// PbS2: ML-estimated electron work function is 4.33 eV